Q: What does ML-r²SCAN give for a dilute Ru solute in Rh (Fm-3m)?
A: The solution energy referenced to the solute's elemental chemical potential is 0.11 eV.